{"compound": "Al4H3N5", "space_group": "P3", "system": "temp. 300 K", "method": "ML-r2SCAN meta-GGA", "heat-capacity-weighted phonon–phonon linewidth in per cent of frequency": 1.26}
{"compound": "InScSnTe4", "space_group": "P-3m1", "system": "temp. 300 K", "method": "ML-r²SCAN+rVV10", "heat-capacity-weighted phonon–phonon linewidth in per cent of frequency": 2.56}
{"compound": "Ba4MnFe7O14", "space_group": "P21/c", "system": "at 300 K", "method": "ML-r²SCAN+U", "heat-capacity-weighted phonon–phonon linewidth in per cent of frequency": 3.43}
{"compound": "AgAlGeS4", "space_group": "I-4", "system": "temp. 300 K", "method": "ML-r²SCAN+rVV10", "heat-capacity-weighted phonon–phonon linewidth in per cent of frequency": 2.28}